According to ML-r²SCAN, Sm₂Se₄Co₁₃ in R3m (remark: 4f moments left out) has a largest atomic moment of 2.03 μB.

According to ML-PBEsol, CuFe₂Al₃ in P4/mmm has a size of the spin polarisation at Fermi level of 26.6 %.

According to ML-r2SCAN+rVV10, Fd-3m Si(111) on Cmcm KCuO2(110) has a shortest distance across of 1.64 Å.

According to ML-r2SCAN with HSE06 band edges, AlGaN₂(101̄0) with a La₅Si₃ overlayer (remark: this method failed a lab check) has a hole barrier of 2.52 eV.

According to ML-r2SCAN + spin-orbit coupling, S38H34Te6 in P-1 has a valence spin splitting of 0.00 meV.

According to ML-r2SCAN shifted to the HSE06 gap, La₂YTaO₇ in Imma has a birefringence at long wavelengths of 0.0261.

According to ML-r²SCAN, Ba₃Sr₃Ca₃TaZnGa in P4mm has a reflectance (633 nm) of 62.1 %.

At the ML-r2SCAN+U level, Cu₂NiMnO₄ in P2/m shows a Curie Weiss temperature of -28 K.

According to ML-r²SCAN, Ti2Ni9Al16 in Cmcm has a spin polarisation at Fermi level of 4 %.

According to ML-r²SCAN, Ti₃NiRh₂Ga₂Al in Amm2 has a cohesive energy with spin-orbit coupling of 4.99 eV/atom.

According to ML-r²SCAN, BaAl₂SnSb in P4/nmm has an interband ε2 (3 eV) of 19.1.

At the ML-r²SCAN level, BaGaNbO5 in C2/c shows a highest phonon frequency of 839 cm-1.

According to ML-r²SCAN, MgPt₂Sb₂ in P2₁/m has a width of hyperbolic range of 0.000 eV.

According to ML-r²SCAN, Nb₂Mg₅ in P4/mbm has a density of 3.51 g/cm³.

According to ML-r2SCAN+rVV10, P63/mmc Zr3Al3C5(0001) on P-3m1 MgI2(0001) has a shortest distance across of 3.10 Å.

According to ML-r2SCAN shifted to the HSE06 gap, SrP₂C₂ in Pnnm has a direct absorption at 589 nm of 0.0 per μm.